Estimated by a model fitted to DFT

Task: estimate the ML-estimated r²SCAN+rVV10 result for gold(I) bromide (001) (P4_2/ncm) covered by strontium hafnate (101) (Pnma).
Answer: work per unit area to separate the interface into two free surfaces 0.4 J/m2

Q: What does ML-estimated r²SCAN+rVV10 give for lead(001) on a W5Si3-structured pentatungsten trisilicide (101) substrate (remark: this method has passed no lab check, and failed one on pairs that react)?
A: The reversible work per unit area to separate the interface into two free surfaces is 1.9 J/m2.

Q: What does ML-estimated r²SCAN+rVV10 give for SiC2N4(111) (Pn-3m) covered by Pt3Si(110) (C2/m) (remark: this method failed a lab check: work of separation)?
A: The work per unit area to separate the interface into two free surfaces is 1.15 J/m2.

Task: estimate the ML-estimated r²SCAN+rVV10 result for P21 Te2O5(100) on P63/mmc Sc2O2S(0001).
Answer: work per unit area to separate the interface into two free surfaces 0.65 J/m2

Task: estimate the ML-estimated r²SCAN+rVV10 result for strontium fluoride (110) (Fm-3m) covered by hafnium carbide (100) (Fm-3m) (remark: this method failed a lab check: work of separation).
Answer: work per unit area to separate the interface into two free surfaces 0.66 J/m2

Task: estimate the ML-estimated r²SCAN+rVV10 result for Ti5Te4(110) (I4/m) covered by platinum silicide (011) (Pnma).
Answer: work per unit area to separate the interface into two free surfaces 1.09 J/m2

Q: What does ML-estimated r²SCAN+rVV10 give for P6/mmm LaZn5(0001) on I4/mcm Ir3Si(101)?
A: The work per unit area to separate the interface into two free surfaces is 4.09 J/m2.

Q: What does ML-estimated r²SCAN+rVV10 give for AlGaAs2(100) (P-4m2) [zincblende (110)] covered by copper germanide (100) (Pmmn) (remark: this method failed a lab check: work of separation)?
A: The work per unit area to separate the interface into two free surfaces is 1.25 J/m2.